formula; symmetry; case; theory; remark; result
MgV2Sc4; Fd-3m; -; ML-r2SCAN+rVV10; -; enthalpy of formation 0.06 eV per atom
CaRu4Si12; Im-3; -; ML-r2SCAN; -; enthalpy of formation -0.33 eV per atom
C7H6O4; P-1; (10-1) surface; ML-r2SCAN; -; ionization potential (IP) 5.74 eV
Eu2NF2; P-3m1; -; ML-r2SCAN+rVV10; -; plasma energy ħω_p 1.05 eV
Mg2Hf3N4(001) slab; C2/m; -; an ML model of the study of adsorption in HSE06 (starting from r2SCAN's structures); -; DFT-HSE06 adsorption energy of atomic oxygen -2.18 eV
Sr2Mg12Pt7; P-6; neutral magnesium vacancy, Mg-rich; ML-r2SCAN; -; ΔEf 1.62 eV
Sc3CeO6; R-3; -; ML-r2SCAN+U; -; me* 3.8 m0
TlSb; C2/m; -; ML-r2SCAN; -; predicted bandgap energy 0.00 eV
CuTe2O6F2; P2_1/c; -; ML-r2SCAN and HSE06; -; static dielectric constant 8.8
ThAg2; P6/mmm; Ag migration by the vacancy mechanism, path: the easiest; ML-r2SCAN on a learned potential's paths; -; migration barrier Em 0.63 eV
Bi2W3O12; C2; -; ML-HSE06, on the structure from r2SCAN+U; -; ε∞ 4.70
amorphous Si0.66Ba0.19La0.15O1.74; -; -; ML-r2SCAN+rVV10; a learned potential made the glass; energy of formation from the elements -3.20 eV per atom
CsCuTe2; Pmmm; -; ML-HSE06; -; predicted bandgap energy 0.00 eV
rubidium trifluoromethoxide(101) slab; P2_1/c; from the bulk band edges; ML-r2SCAN; -; ionization potential (IP) 7.67 eV
CuSbS3; Pnma; neutral sulfur vacancy, S-rich; ML-r2SCAN; -; ΔEf 0.77 eV
Ra3Sn(111) slab; Pnma; -; ML-r2SCAN; -; surface energy per unit area 0.35 J/m²